Throughout this document, values are a machine-learned model's estimates of what the named functional would produce, not calculations or measurements. Some random noise has been added.

The neutral complex binding energy that ML-estimated HSE06 assigns to a defect pair in germanium with interstitial Mo next to the B interstitial is 2.2 eV.
Method: ML-estimated HSE06; property: binding energy (cost of moving the two defects far apart, all species neutral); structure: a single Ca atom replacing Zr with substitutional C on the O site as its nearest neighbour in ZrO2; value: 2.4 eV.
Applied to the nearest-neighbour configuration of an extra Fe atom between lattice sites and a single Mn atom replacing Si in SiGe, ML-estimated HSE06 gives the pair binding energy (neutral charge states, negative if unbound) as 2.5 eV.
This section concerns Sn at a site normally held by Si at the boundary between Si(111) and a film of YGa6 (remark: an idealized interface), whose segregation energy (best interface site versus semiconductor bulk, negative values favour pile-up) in ML-estimated r2SCAN is -0.39 eV.
In this work, the relaxed separation work (lower of the values for leaving the impurity on the film or on the substrate) for N-ended tungsten carbide-type TaN(0001) covered first with 0.42 ML of B and then with CuZn(110) (remark: not checked against measurements) at the ML-estimated r2SCAN level is about 1.0 J/m².
At the ML-estimated HSE06 level, the binding energy (energy released when two neutral defects form a neutral pair) for substitutional Cu with the Mn_i defect as its nearest neighbour in Si is 2.19 eV.
The ML-estimated r2SCAN+rVV10 value of the relaxed work of separation (impurity left on the energetically preferred surface) for a layer of Pt(111) on a substrate of rhombohedral oxyfluoride-type YOF(0001) with a sheet density of 8.1e14 H atoms per cm² sandwiched between them (remark: this method failed a lab check: a work of adhesion's change between two substrates) is about 0.35 J/m².
The predicted binding energy (cost of moving the two defects far apart, all species neutral) for a single Nb interstitial immediately neighbouring an extra Au atom between lattice sites in SiGe (F-43m), using ML-estimated HSE06, is 0.76 eV.
Note that the ML-estimated r2SCAN bulk-to-interface transfer energy (dopant energy at the best interface site minus that in the semiconductor) for the Er3Si5 (AlB2 type with ordered vacancies)/Si(110) interface with the Sn_Si substitutional defect (remark: an idealized interface) is about -0.75 eV.
For the work of separation for a layer of In(101) on a substrate of tetragonal zirconia-type ZrO2(001) with Ti at a dose of 6.8e14 cm^-2 sandwiched between them (remark: not checked against measurements), the ML-estimated r2SCAN value is about 1.27 J/m².
For the neutral-pair binding energy of an interstitial Cr atom paired with the Zr interstitial at nearest-neighbour distance in SiGe, ordered as zinc blende (the real alloy is random), ML-estimated HSE06 yields about 1.0 eV.
For the neutral-state binding energy of Ag at a site normally held by Si directly beside Pd occupying one Si site in Si (Fd-3m), ML-estimated HSE06 yields about 0.8 eV.
With exchange and correlation described by ML-estimated HSE06, the pair binding strength (energy by which the neutral pair lies below its separate neutral constituents) for ZnS (F-43m) with the Mo_i defect sitting right next to one Li atom in place of a host Zn atom is 3.5 eV.
Property: segregation energy (best interface site versus semiconductor bulk, negative values favour pile-up); system: Ga at a site normally held by Si located at the SiGe(001)/Rh2Ge boundary (remark: an idealized interface); ML-estimated r2SCAN value: about -0.6 eV.
Applied to Sc at an interstitial site and a single Pt interstitial on neighbouring sites in zinc-blende GaP, ML-estimated HSE06 gives the pair dissociation energy (energy needed to split the neutral pair into isolated neutral defects) as 1.2 eV.
At the ML-estimated HSE06 level, the defect-defect binding energy for the first-neighbour pair formed by Be at a site normally held by Si and Na on the Ge sublattice in SiGe, ordered as zinc blende (the real alloy is random) (remark: all defects neutral) is 1.77 eV.
The ML-estimated r2SCAN functional places the interface segregation energy for the Au interstitial located at the SiGe(001)/Au (fcc) boundary (remark: an idealized interface) at about -2.4 eV.
Next is a single Zn interstitial with S substituting for Ge as its nearest neighbour in Ge (Fd-3m), where ML-estimated HSE06 puts the defect binding energy (pair and separate parts all uncharged, positive means bound) at 2.1 eV.
